These calculated values have been blurred a little, so none is exact.

Within approximate r2SCAN+rVV10 with HSE06 band edges, the CBM of HfSe2 relative to SnS for the HfSe2/SnS vdW heterojunction comes to about -1.61 eV.
The migration barrier ΔE_m in all three dimensions (upper limit) that approximate DFT-r2SCAN assigns to interstitial cobalt (Co(i)) diffusion in GeO2 (P3_121, α-quartz, q=+2, unpaired electrons: 3) is about 1.36 eV.
The entry for C on N's site in wurtzite GaN (P63mc) records the approximate DFT-r2SCAN (0/-) CTL above the VBM as about -0.20 eV.
The approximate DFT-r2SCAN value of the E_b for (Sn(In)–V(In))[-] formed from Sn(In)[+] + V(In)[2-] (energy released on pairing) for a tin–vacancy defect pair (Sn(In)–V(In)) in CuAu-type In0.5Ga0.5As (chemically ordered alloy) (remark: Sn_In–v_In can rearrange into a lower defect; v_In can rearrange into a lower defect) is about 0.7 eV.
The approximate r2SCAN+rVV10 value of the work per unit area to separate the interface into two free surfaces for tetragonal Zr5Te4(110) grown on cubic AlAs(110) (remark: this method failed a lab check: work of separation) is about 0.39 J/m^2.
In the approximate DFT-r2SCAN description of bismuth occupying the arsenic site at the boundary between the AlAs layer and the underlying GaAs(001) (1.56×10¹⁴ cm⁻²), the energy difference ΔE (As site in the bulk-like region of GaAs minus main interfacial site) is 0.01 eV.
For the Bi2Te3/MoS2 vdW heterojunction (remark: this method failed a lab check: barrier for holes), the VBM of MoS2 relative to Bi2Te3 expected from approximate r2SCAN+rVV10 with HSE06 band edges is -0.35 eV.
The short answer is that the approximate r2SCAN+rVV10 with HSE06 band edges VBM of ZnPS3 relative to WS2 for the WS2/ZnPS3 vdW heterojunction (remark: this method failed a lab check: barrier for holes) is -0.98 eV.
The approximate r2SCAN with HSE06 band edges functional places the Schottky barrier Φ_p for TaB/Si(110) (remark: this method failed its lab check) at about 0.59 eV.
The approximate DFT-r2SCAN 3D migration barrier for interstitial bromine (Br(i)) diffusion in BN (F-43m, zinc-blende, q=-1) is 4.1 eV.
Based on approximate DFT-r2SCAN, the E_rel (lowest found at r = 5.23 Å, q = +2, zero at the nearest pair) for a fluorine–hafnium defect pair (F(O)–Hf(Y)) in cubic Y2O3 is estimated at about -0.1 eV.
The entry for Al migration by the vacancy mechanism in CaF2 (Fm-3m, fluorite-type, on Ca's site, paired with a vacancy of Ca, charge -1) records the approximate DFT-r2SCAN 3D migration barrier as 1.69 eV.
The entry for O in an interfacial interstitial site of the GaAs/Ge(001) heterostructure (1.55×10¹⁴ cm⁻²) (remark: a nearly equal site gives another shift) records the approximate DFT-r2SCAN E_seg (from bulk Ge) as about -0.1 eV.
Here the VBM of AlN relative to GaN for the AlN/GaN(0001) interface is given by approximate DFT-r2SCAN as -0.5 eV.
For the MgI2/WSi2N4 vdW heterojunction (remark: this method failed a lab check: barrier for holes), the VBM of WSi2N4 relative to MgI2 expected from approximate r2SCAN+rVV10 with HSE06 band edges is 1.69 eV.
Next is the BN/MoTeS vdW heterojunction, where approximate r2SCAN+rVV10 with HSE06 band edges puts the CBM of BN relative to MoTeS at 3.70 eV.
